Surrogate-model predictions

surrogate r²SCAN+rVV10 run on molybdenum(100) deposited on hexagonal silicon nitride (10-10) (remark: this method failed a lab check: work of separation) finished: interfacial work of separation = 3.36 J m-2
surrogate r²SCAN+rVV10 run on cesium(110) deposited on GST124(0001) (remark: this method failed a lab check: work of separation) finished: interfacial work of separation = 0.7 J m-2
surrogate r²SCAN+rVV10 run on I4/m Nb21S8(100) on Fm-3m PaN(100) finished: interfacial work of separation = 3 J m-2
surrogate r²SCAN+rVV10 run on CoGa3(001) deposited on indium phosphide (100) (remark: this method failed a lab check: work of separation) finished: interfacial work of separation = 2.64 J m-2
surrogate r²SCAN+rVV10 run on indium(101) deposited on titanium nickel tin (110) (remark: this method failed a lab check: work of separation) finished: interfacial work of separation = 2.02 J m-2
surrogate r²SCAN+rVV10 run on P4/nmm PbClF(001) on Fd-3m ZnFe2O4(100) finished: interfacial work of separation = 1.06 J m-2
surrogate r²SCAN+rVV10 run on bismuth silicon oxide (100) deposited on tetragonal hafnium oxide (001) finished: interfacial work of separation = 1.46 J m-2
surrogate r²SCAN+rVV10 run on discandium carbide (10-10) deposited on BaPdS2(010) (remark: this method failed a lab check: work of separation) finished: interfacial work of separation = 2.01 J m-2
surrogate r²SCAN+rVV10 run on Nb6C5(110) deposited on ScPt(110) finished: interfacial work of separation = 3.52 J m-2
surrogate r²SCAN+rVV10 run on Pnma IrSi(011) on Fd-3m LaRu2(100) finished: interfacial work of separation = 3.55 J m-2
surrogate r²SCAN+rVV10 run on HgIn(10-14) deposited on copper(111) finished: interfacial work of separation = 1.98 J m-2
surrogate r²SCAN+rVV10 run on SrPd2(111) deposited on barium orthoplumbate (110) (remark: this method failed a lab check: work of separation) finished: interfacial work of separation = 1.73 J m-2
surrogate r²SCAN+rVV10 run on P-3m1 Sb2Te(0001) on P63/m Si3N4(10-10) (remark: this method failed a lab check: work of separation) finished: interfacial work of separation = 1.09 J m-2
surrogate r²SCAN+rVV10 run on bcc tungsten(110) deposited on lithium(111) finished: interfacial work of separation = 2.51 J m-2
surrogate r²SCAN+rVV10 run on Fm-3m YB12(111) on R-3m MgAl2Se4(0001) (remark: this method failed a lab check: work of separation) finished: interfacial work of separation = 0.26 J m-2
surrogate r²SCAN+rVV10 run on VTc(110) deposited on magnesium hydride (110) (remark: this method failed a lab check: work of separation) finished: interfacial work of separation = 2.18 J m-2